# Approximate values from a learned model for materials that may not exist (not first-principles results)

non-crystalline Al0.74Sc0.26Ox by ML-r2SCAN+rVV10 (remark: a learned potential made the glass) -> mass density ρ_m 3.3 g/cm^3
a-In0.78P0.12As0.1 by ML-r2SCAN+rVV10 (remark: a learned potential made the glass) -> mass density ρ_m 6.4 g/cm^3